These calculated values have been blurred a little, so none is exact

θ-Al2O3 (space group C2/m), F substituting for O paired with Hf on the Al site
functional: approximate HSE06
(+2/0) level measured from the valence band maximum: 4.69 eV

monoclinic HfO2 (space group P21/c), substitutional C on the O site immediately neighbouring W on the Hf sublattice
functional: approximate HSE06
remark: C_O–W_Hf can rearrange into a lower defect
transition level above valence band (-1/-2): 5.01 eV